{"compound": "NaAg3 (112)", "space_group": "I4/mmm, No. 139", "method": "ML-DFT-r2SCAN", "workfunction [eV]": 3.40}
{"compound": "Ca2Zn3Ga (061)", "space_group": "Cmmm, No. 65", "method": "ML-DFT-r2SCAN", "workfunction [eV]": 3.19}
{"compound": "Mo4MnGa7 (0001)", "space_group": "R-3m, No. 166", "method": "ML-DFT-r2SCAN", "workfunction [eV]": 4.42}
{"compound": "Sr6Sb25Pd30Au4 (10-12)", "space_group": "P-3m1, No. 164", "method": "ML-DFT-r2SCAN", "workfunction [eV]": 4.28}